Estimates from a network trained on simulations for known or invented materials (not first-principles results)

formula & space group & system & method & remark & result \\
\hline
K$_3$Na$_6$Bi$_3$B$_4$O$_{18}$ & P3m1 & - & ML-r²SCAN & - & incompressibility 70 GPa \\
CrH4P2O6 & C2/c & (110) surface & ML-r2SCAN+U+rVV10 & - & IP 4.94 eV \\
VSe$_2$/single-layer ZrS$_3$ & - & - & ML-r2SCAN+rVV10 & - & work of adhesion W$_{adh}$ for rigid separation 0.29 J m⁻² \\
Rh on amorphous ZrO2 & - & - & ML-r²SCAN & a learned potential made the glass & work of adhesion W$_{ad}$ for rigid separation 1.76 J m⁻² \\